Estimated by a model fitted to DFT

{"formula": "GeO2", "case": "H atom at an interstitial site carrying total charge -1, α-quartz", "xc": "ML-r2SCAN", "activation energy for migration [eV]": 0.7}
{"formula": "Ga2O3", "sg": "C2/m", "case": "vanadium migration by the interstitial mechanism, β-phase, charge +1", "xc": "ML-estimated r2SCAN", "migration barrier [eV]": 0.68}
{"formula": "GaN", "sg": "P63mc", "case": "interstitially diffusing B carrying total charge -1, wurtzite", "xc": "ML-predicted r2SCAN", "migration barrier [eV]": 1.68}
{"formula": "TiN", "case": "Pt on the N site paired with a N vacancy, rock-salt", "xc": "surrogate r2SCAN", "hopping barrier for long-range diffusion [eV]": 3.71}
{"formula": "rock-salt MgO", "case": "As substituting O and migrating via a O vacancy, q = +1", "xc": "estimated HSE06", "activation energy for migration [eV]": 3.17}
{"formula": "SiC", "sg": "P63mc", "case": "Mg migration by the vacancy mechanism, 4H, on Si's site, paired with a vacancy of Si, charge -3", "xc": "estimated HSE06", "migration barrier [eV]": 3.53}
{"formula": "rhombohedral LaAlO3", "case": "Sb on interstitial sites carrying total charge -1", "xc": "ML-estimated r2SCAN", "diffusion barrier [eV]": 0.89}
{"formula": "ZrO2", "sg": "P21/c", "case": "migration of interstitial Al, monoclinic, charge +3", "xc": "ML-predicted HSE06", "activation energy for migration [eV]": 2.22}